{"formula": "amorphous P47Ta33Al20 oxide", "xc": "ML-r2SCAN+rVV10", "remark": "a learned potential made the glass", "ρ [g/cc]": 4.23}
{"formula": "silver(001)/quartz-structured silica(0001) interface", "xc": "ML-r2SCAN+rVV10 with HSE06 band edges", "Schottky barrier Φn [eV]": 1.93}
{"formula": "Pt5Ge4", "sg": "I4/m", "xc": "ML-r2SCAN meta-GGA", "formation enthalpy [eV/atom]": -0.32}
{"formula": "BaPbV2O8", "sg": "P-3m1", "xc": "ML-HSE06 hybrid DFT", "optical permittivity ε_opt": 3.53}
{"formula": "C2H2CdIN3S", "sg": "P-1", "xc": "ML-r2SCAN meta-GGA", "hole effective mass [m0]": 4.0}
{"formula": "(10-11) LiSbTe2 surface", "sg": "R-3", "xc": "ML-r2SCAN meta-GGA", "E_surf [J/m²]": 0.22}
{"formula": "Cmc21 Ge2ON2(110) on Cmce BaSiN2(010)", "xc": "ML-r2SCAN+rVV10", "remark": "this method failed a lab check", "work of separation W_sep [J/m²]": 1.19}
{"formula": "Rh on diamond(001)", "xc": "ML-r2SCAN with HSE06 band edges", "remark": "this method failed a lab check", "Schottky barrier Φn [eV]": 4.39}
{"formula": "(111) C19H15O2P surface", "sg": "Cm", "case": "from the bulk band edges", "xc": "ML-HSE06 hybrid DFT", "ionisation energy [eV]": 6.17}
{"formula": "amorphous Al51B32Si13Hf4 oxynitride with 36% N", "xc": "ML-r2SCAN+rVV10", "remark": "a learned potential made the glass", "formation energy [eV/atom]": -2.29}
{"formula": "zirconium diboride (0001) (P6/mmm) contact on zinc gallate (110) (Fd-3m)", "xc": "ML-r2SCAN+rVV10 with HSE06 band edges", "remark": "this method failed a lab check", "Schottky barrier Φn [eV]": 0.50}
{"formula": "NbRh3/germanium(110) stack", "xc": "ML-r2SCAN meta-GGA", "areal energy density of the interface [J/m²]": 0.30}
{"formula": "Hf7Mg2Mo22O47", "sg": "P-1", "case": "one hafnium and one oxygen atom with their lattice sites swapped, charge: 0", "xc": "ML-r2SCAN meta-GGA", "ΔE for site exchange of a nearby atom pair [eV]": 8.33}
{"formula": "(111) NaLiCeCdO4 surface", "sg": "Cm", "case": "from the bulk band edges", "xc": "ML-r2SCAN meta-GGA", "ionisation energy [eV]": 4.95}
{"formula": "SrTiO3/SrZr0.25Sn0.75O3 on SrTiO3(001)", "xc": "an ML model of a dielectric-dependent hybrid with spin–orbit coupling", "remark": "this method failed a lab check", "valence band offset of SrTiO3 with respect to SrZr0.25Sn0.75O3 [eV]": 1.01}
{"formula": "CdO", "sg": "P42/mnm", "case": "oxygen interstitial", "xc": "ML-r2SCAN with HSE06 band edges", "remark": "further charges may be stable", "ε(-/0) − Ev [eV]": 1.24}
{"formula": "Hf2Ga3/4H-SiC(000-1) stack", "xc": "ML-r2SCAN with HSE06 band edges", "remark": "this method failed a lab check", "Schottky barrier Φn [eV]": 1.34}
{"formula": "antimony telluride (0001) (R-3m) on a calcium fluoride (111) (Fm-3m) substrate", "xc": "ML-r2SCAN+rVV10", "remark": "this method failed a lab check", "work of separation W_sep [J/m²]": 0.22}
{"formula": "ZnAl2O4", "sg": "Fd-3m", "case": "nitrogen on the oxygen site, in the growth environment that most promotes this defect", "xc": "ML-r2SCAN with HSE06 band edges", "remark": "further charges may be stable", "formation energy (EF = Eg/2) [eV]": 2.51}
{"formula": "(100) Sc6Ni5 surface", "sg": "Immm", "xc": "ML-r2SCAN meta-GGA", "work function φ [eV]": 3.47}
{"formula": "SbI2Cl", "sg": "Pnma", "case": "Te on I's site", "xc": "an ML model of the study of a defect (r2SCAN+rVV10, against HSE06's band edges)", "remark": "further charges may be stable", "mid-gap defect formation energy in the most favourable chemical-potential limit [eV]": 0.45}
{"formula": "ZrCoBi", "sg": "F-43m", "xc": "ML-r2SCAN meta-GGA", "remark": "without LO-TO splitting", "maximum zone-center phonon frequency (no LO-TO splitting) [cm⁻¹]": 215}
{"formula": "Al6Rh3Se3Br16F8", "sg": "Cmcm", "xc": "ML-HSE06 hybrid DFT", "predicted band gap [eV]": 0.99}
{"formula": "CsScPaGaSe7", "sg": "P21/c", "case": "neutral selenium vacancy defect, selenium chemical potential at its upper limit", "xc": "ML-r2SCAN meta-GGA", "formation enthalpy [eV]": 0.59}
{"formula": "NbIr3/SiGe(100) stack", "xc": "ML-r2SCAN meta-GGA", "areal energy density of the interface [J/m²]": 0.42}
{"formula": "amorphous In42Zn36Sn22 oxide", "xc": "ML-r2SCAN+rVV10", "remark": "a learned potential made the glass", "formation energy [eV/atom]": -1.71}
{"formula": "a-As26S67Si7", "xc": "an ML model of a learned potential", "ρ [g/cc]": 2.51}
{"formula": "YNi/zinc sulfide (110) stack", "xc": "ML-r2SCAN meta-GGA", "areal energy density of the interface [J/m²]": -1.91}
{"formula": "baryte (BaSO4)", "case": "chlorine on the oxygen site", "xc": "ML-r2SCAN with HSE06 band edges", "remark": "further charges may be stable", "ε(0/+) − Ev [eV]": 3.59}
{"formula": "MgZn2H4F2", "sg": "P6322", "xc": "ML-r2SCAN+rVV10", "bulk modulus K [GPa]": 53}
{"formula": "KTa0.5Sb0.5O3/CaSnO3 on SrHfO3(001)", "xc": "an ML model of a dielectric-dependent hybrid with spin–orbit coupling", "remark": "this method failed a lab check", "conduction band offset of CaSnO3 with respect to KTa0.5Sb0.5O3 [eV]": -0.45}
{"formula": "ordered BaTi0.75Zr0.25O3", "sg": "R-3m", "xc": "ML-r2SCAN+U", "hole effective mass [m0]": 2.56}